Surrogate-model predictions.

At the ML-r²SCAN level, orthorhombic LaP3Zn5 (Fddd, No. 70) shows an energy of formation of -0.5 eV/atom.

At the ML-HSE06 + spin-orbit coupling level, the Cd0.625Hg0.375Te–CdTe heterointerface (substrate: CdTe(110)) (remark: this method failed a lab check) shows a hole barrier from the first layer into the second of 0.2 eV.

At the ML-r²SCAN level, Bi and Mg on each other's sites in BiMg2O2(AsO4) (Cmcm) (charge: 0) shows an energy to exchange two nearby atoms of 2.0 eV.

At the ML-r2SCAN+rVV10 level, Mo(110) on N-ended TaN(11−21) (ε-TaN structure) (remark: this method failed a lab check) shows a work of separation of 3.9 J/m².